| compound | space group | method | result |
|---|---|---|---|
| Zr16Zn48IrPd7 | P-4m2 | ML-r2SCAN meta-GGA | bandgap calculated with spin–orbit coupling (SOC) 0.00 eV |
| orthorhombic V₂B₃(111) covered by hexagonal NbN(10-10) | - | ML-r2SCAN+rVV10 | work function of NbN minus that of V₂B₃ 0.73 eV |
| ScWO₄(OH)₂ | P-1 | ML-r2SCAN+SOC | spin-splitting coefficient αVB 0.0000 eV Å |
| Ca₃Zn₂P₄ | C2/m | ML-r2SCAN meta-GGA | solar absorptance of an opaque sample 69.5 % |